Estimated by a model fitted to DFT

bcc W(111) deposited on tetragonal MnO₂(101) by ML-estimated r2SCAN+rVV10 (remark: this method failed a lab check: work of separation) => work of separation 3.8 J/m^2